## ScNbSi<sub>2</sub>O<sub>8</sub> (space group I-4m2)
ML-r²SCAN results
remark: without LO-TO splitting
highest phonon wavenumber at q = 0 (without LO–TO splitting): 1031 cm-1